Estimates, from a fitted model

ML-estimated melting point [K]
SrGa is 1105
Ag3BiS3 is 840
SrCdGeSe4 is 1166
SiBi is 792
SbF5 is 374
LiGaS1.94Se0.06 is 1267
Cs2AlBiCl8 is 699
GeHfSe3 is 1275
Zn2CoAg is 1072
Ca2Se is 1796
Pb3Ge2O7 is 1063
CeGa3 is 1455
CsAlI4 is 642
SrAs2 is 1307
Ti0.73Mn2.27 (P63/mmc) is 1532
HfCu2 is 1439
RbPt2Cl5 is 681
cubic KRb2TlF6 (Fm-3m, no. 225) is 1138
La3Al5O12 is 2071
Ba3Y2Br3NCl6 is 1128
Ca3Cd8W4 is 1250
cubic VCe (Pm-3m, no. 221) is 1130
Br3CsMg is 811
Be13Y is 1881
Sm3Ga is 1295
ClTa is 1181
Sr2NiH6 is 1109
ScNb2 is 1893
Ti2Ga0.05Al0.95C0.44N0.44 is 2262
TeBr2 is 495
ZnMg3F8 is 1362
Bi0.9As0.1 is 558